Properties predicted by machine learning for materials that may not exist (not calculations)

Sc2GeN (R-3m) | ML-r2SCAN | reflectivity (633 nm) 53.8 %
PdSeS (P3m1), T = 300 K | ML-r2SCAN+rVV10 | volumetric heat capacity at constant volume 2.06 MJ/(m³ K)